These calculated values have been blurred a little, so none is exact

He on interstitial sites in the 0 charge state in orthorhombic Si2N2O was studied in approximate r2SCAN, where its migration barrier (along [0 0 1]) equals 0.2 eV.

Within approximate r2SCAN, the interstitial C atom in the 0 charge state in BN (zinc-blende) is found to have an energy barrier for diffusion (excluding formation) (in all three dimensions) of 1.68 eV.

Mobile interstitial In, q = +1 in Y3Al5O12 [Ia-3d] (garnet) was studied in approximate HSE06, where its kinetic barrier to long-range diffusion (in all three dimensions) equals 0.01 eV.

Within approximate r2SCAN, H atom at an interstitial site [+1] in HfO2 (polar orthorhombic) is found to have a migration barrier (along [0 0 1]) of 0.94 eV.

Within approximate r2SCAN, vacancy-mediated Hf diffusion in Y2O3 [Ia-3] (bixbyite, on Y's site, paired with a vacancy of Y, charge -2) is found to have an activation energy for migration (in all three dimensions) of 3.45 eV.

Within approximate HSE06, the +5 state of P_i in α-Al2O3 (remark: r2SCAN's barrier changed by +0.91 eV from the smaller supercell to the larger, so it may not be converged in the cell's size) is found to have a kinetic barrier to long-range diffusion (in all three dimensions) of 3.76 eV.

Vacancy-mediated oxygen diffusion in SiC [P63mc] (4H, on Si's site, paired with a vacancy of Si, charge 0, unpaired electrons: 2) was studied in approximate r2SCAN (remark: In r2SCAN the search met a form with two or more host atoms on other elements' sites, 5.6 eV under the path's top; The r2SCAN search in 96 sites also met a path whose top is at only about 6.6 eV; If the spin changes on the way, to 0 unpaired electrons, the barrier in r2SCAN could be as low as 5.44 eV; If the spin changes on the way, to 0 unpaired electrons, the barrier in HSE06 could be as low as 5.82 eV, or lower if opposite spins part; In r2SCAN, in the smaller cell, this record's own spin lies at only 6.23 eV at the highest saddle of the path with 0 unpaired electrons), where its diffusion barrier (within the (0 0 1) plane) equals 7.4 eV.

Within approximate r2SCAN, the interstitial Al atom [+3] in HfSiO4 [I41/amd] (zircon-type) is found to have a kinetic barrier to long-range diffusion (along [0 0 1]) of 1.14 eV.

Within approximate HSE06, F_int carrying total charge -1 in crystalline InGaZnO4, with Ga and Zn ordered in rows is found to have a hopping barrier for long-range diffusion (along [0 1 0]) of 0.74 eV.

Cu on interstitial sites in charge state +1 in rutile TiO2 was studied in approximate HSE06, where its migration enthalpy (along [0 0 1]) equals 0.38 eV.

Ag migration by the vacancy mechanism in Co [P63/mmc] (hcp, on Co's site, paired with a vacancy of Co) was studied in approximate r2SCAN, where its activation energy for migration (within the (0 0 1) plane) equals 0.91 eV.

Diffusing F interstitials in Ti [P63/mmc] (hcp) was studied in approximate r2SCAN, where its energy barrier for diffusion (excluding formation) (in all three dimensions) equals 1.2 eV.

H on interstitial sites in the +1 charge state in HfZrO4 [Pc] (ordered ferroelectric) was studied in approximate r2SCAN, where its migration barrier (within the (0 1 0) plane) equals 0.7 eV.

Within approximate r2SCAN, Mg_Ga bound to a nearest-neighbour Ga vacancy, q = -4 in zinc-blende GaSb (remark: The guest and the vacancy have formal charges of one sign, so they may repel, and be kept together only by the definition; In r2SCAN a form with the empty site further from the guest, or the host further rearranged, lies up to 0.1 eV below the lowest compact form; The r2SCAN search in 128 sites also met a path whose top is at only about 1.6 eV) is found to have a migration energy (in all three dimensions) of 1.48 eV.

The Sb interstitial carrying total charge 0 in bulk 2H-WSe2 (unpaired electrons: 1) was studied in approximate r2SCAN (remark: r2SCAN's barrier changed by -0.13 eV from the smaller supercell to the larger, so it may not be converged in the cell's size), where its rate-limiting migration barrier (within the (0 0 1) plane) equals 0.36 eV.

Substitutional Pt on the Mo sublattice diffusing with a Mo vacancy in Mo [Im-3m] (bcc) was studied in approximate r2SCAN, where its migration barrier (in all three dimensions) equals 1.66 eV.